Estimated by a model fitted to DFT

{"compound": "magnesium (0001) [P63/mmc]/niobium monoboride (111) [Cmcm] interface", "method": "ML-estimated r²SCAN+rVV10", "work of separation per unit area [J/m2]": 2.5}
{"compound": "Pna21 ZnSiN2(100) on I41/amd TbVO4(110)", "method": "ML-estimated r²SCAN+rVV10", "work of separation per unit area [J/m2]": 1.4}
{"compound": "hafnium dihydride (112) [I4/mmm]/dicalcium silicate (110) [Pnma] interface", "method": "ML-estimated r²SCAN+rVV10", "remark": "this method failed a lab check: work of separation", "work of separation per unit area [J/m2]": 0.9}
{"compound": "trinickel silicide (111) [Pm-3m]/niobium-tin (111) [Pm-3n] interface", "method": "ML-estimated r²SCAN+rVV10", "work of separation per unit area [J/m2]": 3.8}
{"compound": "CuAu (101) on sodium tantalate (010)", "method": "ML-estimated r²SCAN+rVV10", "remark": "this method failed a lab check: a work of adhesion's change between two substrates", "interface separation energy [J/m2]": 0.6}
{"compound": "FeAl3Si2 (100) [Pbcn]/beryllium silicon nitride (100) [Pna21] interface", "method": "ML-estimated r²SCAN+rVV10", "remark": "this method failed a lab check: work of separation", "work of separation per unit area [J/m2]": 2.6}
{"compound": "NbRu (101) [P4/mmm]/copper scandium oxide (10-10) [P63/mmc] interface", "method": "ML-estimated r²SCAN+rVV10", "remark": "this method failed a lab check: work of separation", "work of separation per unit area [J/m2]": 1.9}
{"compound": "YAg (110) [Pm-3m]/iron rhodium (111) [Pm-3m] interface", "method": "ML-estimated r²SCAN+rVV10", "work of separation per unit area [J/m2]": 3.2}
{"compound": "zirconia (100) [Pca21]/boron nitride (100) [F-43m] interface", "method": "ML-estimated r²SCAN+rVV10", "work of separation per unit area [J/m2]": 4.7}
{"compound": "Cu3Au (110) [Pm-3m]/SrZn2As2 (0001) [P-3m1] interface", "method": "ML-estimated r²SCAN+rVV10", "remark": "this method failed a lab check: work of separation", "work of separation per unit area [J/m2]": 2.1}
{"compound": "tantalum disulfide (0001) [P63/mmc]/zinc oxide (0001)A [P63mc] interface", "method": "ML-estimated r²SCAN+rVV10", "remark": "this method failed a lab check: work of separation", "work of separation per unit area [J/m2]": 1.3}
{"compound": "cadmium sulfide (11-20) [P63mc]/Na2HgO2 (110) [I4/mmm] interface", "method": "ML-estimated r²SCAN+rVV10", "work of separation per unit area [J/m2]": 0.5}
{"compound": "Nb2B3 (010) [Cmcm]/barium sulfide (100) [Fm-3m] interface", "method": "ML-estimated r²SCAN+rVV10", "remark": "this method failed a lab check: work of separation", "work of separation per unit area [J/m2]": 1.1}
{"compound": "Cu3Au (100) [Pm-3m]/LaZn5 (10-10) [P6/mmm] interface", "method": "ML-estimated r²SCAN+rVV10", "work of separation per unit area [J/m2]": 3}
{"compound": "HfIr3 (100) [Pm-3m]/NaInS2 (10-14) [R-3m] interface", "method": "ML-estimated r²SCAN+rVV10", "remark": "this method failed a lab check: work of separation", "work of separation per unit area [J/m2]": 2.1}
{"compound": "copper indium telluride (110) [I-42d]/KSmS2 (10-14) [R-3m] interface", "method": "ML-estimated r²SCAN+rVV10", "work of separation per unit area [J/m2]": 0.4}
{"compound": "silicon (100) [Fd-3m]/Ca2PI (10-14) [R-3m] interface", "method": "ML-estimated r²SCAN+rVV10", "work of separation per unit area [J/m2]": 1.1}
{"compound": "Pd3S (111) [Cmcm]/barium hydride (001) [Pnma] interface", "method": "ML-estimated r²SCAN+rVV10", "remark": "this method failed a lab check: work of separation", "work of separation per unit area [J/m2]": 1.9}
{"compound": "SrTl (110) [Pm-3m]/terbium (0001) [P63/mmc] interface", "method": "ML-estimated r²SCAN+rVV10", "work of separation per unit area [J/m2]": 1.6}
{"compound": "hafnium germanate (001) [I41/a]/Ba2HfS4 (001) [I4/mmm] interface", "method": "ML-estimated r²SCAN+rVV10", "work of separation per unit area [J/m2]": 0.8}
{"compound": "strontium cyanamide (01-12) [R-3m]/potassium chloride (110) [Fm-3m] interface", "method": "ML-estimated r²SCAN+rVV10", "work of separation per unit area [J/m2]": 0.4}
{"compound": "niobium nitride (10-10) [P-6m2]/yttrium sesquicarbide (100) [I-43d] interface", "method": "ML-estimated r²SCAN+rVV10", "work of separation per unit area [J/m2]": 2.1}
{"compound": "Fd-3m YPt2(111) on Fm-3m K2Pt(111)", "method": "ML-estimated r²SCAN+rVV10", "remark": "this method failed a lab check: work of separation", "work of separation per unit area [J/m2]": 1.6}
{"compound": "YbHg (110) [Pm-3m]/ZrMo2 (110) [Fd-3m] interface", "method": "ML-estimated r²SCAN+rVV10", "work of separation per unit area [J/m2]": 2.8}
{"compound": "Sc5Si3 (0001) [P63/mcm]/sodium yttrium sulfide (0001) [R-3m] interface", "method": "ML-estimated r²SCAN+rVV10", "remark": "this method failed a lab check: work of separation", "work of separation per unit area [J/m2]": 1.2}
{"compound": "Fm-3m GeTe(100) on F-43m NbRuSb(100)", "method": "ML-estimated r²SCAN+rVV10", "work of separation per unit area [J/m2]": 2}
{"compound": "Sr2Ru3O10 (100) [C2/m]/iron platinum (001) [P4/mmm] interface", "method": "ML-estimated r²SCAN+rVV10", "work of separation per unit area [J/m2]": 2.3}
{"compound": "P-3m1 CaCd2Sb2(0001) on I-42m Cu2ZnGeSe4(001)", "method": "ML-estimated r²SCAN+rVV10", "work of separation per unit area [J/m2]": 0.6}
{"compound": "Pb(001) on Sc2Si2O7(110) (thortveitite structure)", "method": "ML-estimated r²SCAN+rVV10", "remark": "this method failed a lab check: a work of adhesion's change between two substrates", "interface separation energy [J/m2]": 0.3}
{"compound": "Ru5Si3 (010) [Pbam]/YGe3 (010) [Cmcm] interface", "method": "ML-estimated r²SCAN+rVV10", "work of separation per unit area [J/m2]": 3.7}
{"compound": "I4/mcm Fe2B(001) on P-3m1 MgI2(0001)", "method": "ML-estimated r²SCAN+rVV10", "remark": "this method failed a lab check: work of separation", "work of separation per unit area [J/m2]": 0.3}
{"compound": "titanium trialuminide (001) [I4/mmm]/TbHg (111) [Pm-3m] interface", "method": "ML-estimated r²SCAN+rVV10", "work of separation per unit area [J/m2]": 2.6}